Formula; Space group; Case; Theory; Remark; Result
a-SiO2–In2O3–Y2O3 (63.9 mol% SiO2, 28.6 mol% In2O3, 7.5 mol% Y2O3); -; -; ML-HSE06; a learned potential made the glass; estimated gap with tail states 4.5 eV
ZnIn2Te2S2; P1; Zn and In on each other's sites, charge: 0; ML-r2SCAN; -; energy to exchange two nearby atoms 0.5 eV
cubic SnF3(100)/rhombohedral Ga7Te10(01-12) stack; -; -; ML-r2SCAN+rVV10 with HSE06 band edges; -; valence offset (film less substrate) -2.6 eV
Na5P4SrTa; Cc; -; ML-r2SCAN; -; mean electron effective mass 1.2 electron masses
La4Li3O4SbTe3Zn; Cm; -; ML-r2SCAN; -; mean lattice thermal conductivity with one isotope of each element at 300 K by the Boltzmann equation in r2SCAN 2.8 W/(m K)
Eu2Sc2ZnAgPt4; R-3m; -; ML-r2SCAN; -; formation energy -1.0 eV per atom
Ca3Se5Te2 (1 0 0) surface; P4_1; from the bulk band edges; ML-HSE06; -; ionization potential 5.2 eV
Ag2P5Rb13; P-3m1; -; ML-r2SCAN+rVV10; -; bulk modulus 17 GPa
face-centered cubic Al(111) deposited on orthorhombic Bi2TeO6(111); -; -; ML-r2SCAN+rVV10; this method failed a lab check; work of separation 3.1 J/m²
Mn3Sn (1 1 0) surface; Pm-3m; -; ML-r2SCAN; -; surface energy 1.3 J/m²
Ni6Si2P; P-62m; -; ML-PBEsol; -; resistivity at 300 K 18 μΩ cm
tetragonal Nb3Si2(110) deposited on cubic BaSnO3(100); -; -; ML-r2SCAN+rVV10; this method failed a lab check; work of separation 3.2 J/m²